Surrogate-model predictions for real and hypothetical materials (not calculations)

[ML-HSE06 + SOC] In0.5625Al0.4375As/AlAs on InP(001) (remark: this method failed a lab check): conduction band offset ΔEc (positive if lower in In₀.₅₆₂₅Al₀.₄₃₇₅As) = 0.18 eV
[ML-HSE06 + SOC] InGaAs (In fraction 0.25)–Al₀.₅₆₂₅Ga₀.₄₃₇₅As₀.₆₈₇₅Sb₀.₃₁₂₅ heterointerface, pseudomorphic on InP(001) (remark: this method failed a lab check): conduction band offset ΔEc (positive if lower in In₀.₂₅Ga₀.₇₅As) = 0.82 eV
[ML-HSE06 + SOC] InGaAs (In fraction 0.875)–In₀.₅Al₀.₄₃₇₅Ga₀.₀₆₂₅As heterointerface, pseudomorphic on GaSb(001) (remark: this method failed a lab check): conduction band offset ΔEc (positive if lower in In₀.₈₇₅Ga₀.₁₂₅As) = 0.54 eV
[ML-HSE06 + SOC] InAs/In0.0625Al0.625Ga0.3125Sb on AlSb(001) (remark: this method failed a lab check): conduction band offset ΔEc (positive if lower in InAs) = 1.43 eV
[ML-HSE06 + SOC] InAsP (P fraction 0.1875)–AlGaSb (Al fraction 0.6875) heterointerface, pseudomorphic on GaSb(001) (remark: this method failed a lab check): conduction band offset ΔEc (positive if lower in InAs₀.₈₁₂₅P₀.₁₈₇₅) = 1.31 eV
[ML-HSE06 + SOC] In₀.₇₅Ga₀.₂₅As₀.₈₁₂₅P₀.₁₈₇₅–In₀.₉₃₇₅Al₀.₀₆₂₅As₀.₅P₀.₅ heterointerface, pseudomorphic on In₀.₅Al₀.₅As(001) (remark: this method failed a lab check): conduction band offset ΔEc (positive if lower in In₀.₇₅Ga₀.₂₅As₀.₈₁₂₅P₀.₁₈₇₅) = 0.18 eV
[ML-HSE06 + SOC] InP–AlGaAs (Al fraction 0.25) heterointerface, pseudomorphic on GaAs(110) (remark: this method failed a lab check): conduction band offset ΔEc (positive if lower in InP) = 0.32 eV
[ML-HSE06 + SOC] GaAs0.4375P0.4375Sb0.125/AlP0.6875Sb0.3125 on Si0.5Ge0.5(110) (remark: this method failed a lab check): conduction band offset ΔEc (positive if lower in GaAs₀.₄₃₇₅P₀.₄₃₇₅Sb₀.₁₂₅) = -0.46 eV
[ML-HSE06 + SOC] In0.125Al0.875As0.875P0.125/Al0.375Ga0.625As0.3125Sb0.6875 on GaAs(001) (remark: this method failed a lab check): conduction band offset ΔEc (positive if lower in In₀.₁₂₅Al₀.₈₇₅As₀.₈₇₅P₀.₁₂₅) = 0.14 eV
[ML-HSE06 + SOC] InAsP (P fraction 0.5)–In₀.₂₅Al₀.₇₅As₀.₇₅Sb₀.₂₅ heterointerface, pseudomorphic on GaSb(001) (remark: this method failed a lab check): conduction band offset ΔEc (positive if lower in InAs₀.₅P₀.₅) = 0.76 eV
[ML-HSE06 + SOC] InAlN (In fraction 0.3125)–ZnO heterointerface, pseudomorphic on In₀.₁₂₅Ga₀.₈₇₅N(0001) (remark: this method failed a lab check): conduction band offset ΔEc (positive if lower in In₀.₃₁₂₅Al₀.₆₈₇₅N) = -0.25 eV
[ML-HSE06 + SOC] Hg₀.₅₆₂₅Zn₀.₁₈₇₅Cd₀.₂₅Te–ZnMgTe (Zn fraction 0.0625) heterointerface, pseudomorphic on MgTe(001) (remark: this method failed a lab check): conduction band offset ΔEc (positive if lower in Hg₀.₅₆₂₅Zn₀.₁₈₇₅Cd₀.₂₅Te) = 1.55 eV